- Sc6O2N (space group R-3): ML-r²SCAN G-modulus 57 GPa
- Zr3P2 (space group Pnma), neutral vacancy on the Zr sublattice, Zr-rich: ML-r²SCAN defect formation energy 2.61 eV
- glassy (HfO2)0.89(BaO)0.11: ML-r2SCAN+rVV10 (remark: a learned potential made the glass) volumetric mass density 8.87 g cm⁻³
- Ag (110)–1L InSe interface: ML-r2SCAN+rVV10 with HSE06 band edges (remark: this method failed a lab check) electron barrier height 0.10 eV
- ordered K0.5Na0.5AlTeS (space group P4212): ML-r2SCAN+rVV10 bulk elastic modulus 25.9 GPa
- Na6Bi7Te14 (space group P2/m): ML-r2SCAN+rVV10 bulk elastic modulus 31.6 GPa
- ScB2/CdTe (001) interface: ML-r2SCAN with HSE06 band edges (remark: this method failed a lab check) electron barrier height 0.38 eV
- ErRh2Si2 (space group I4/mmm), (001) face: ML-r²SCAN work function φ 2.86 eV